Ce2(CN2)3 [C2/m] / ML-r²SCAN / net magnetization: 0.161 μB per atom